- Ni-Y-Sr-Ta glass (14 at.% Y, 10 at.% Sr and 5 at.% Ta, balance Ni): ML-r2SCAN (remark: a learned potential made the glass; the modulus is about 15% above a fully relaxed glass's) Young's modulus 71 GPa